Surrogate-model predictions

Crystal  Theory  Remark  Work of separation W_sep [J/m^2]
film of Fm-3m indium monotelluride (100) on Pa-3 magnesium ditelluride (100)  surrogate r²SCAN+rVV10  this method failed a lab check: work of separation  0.36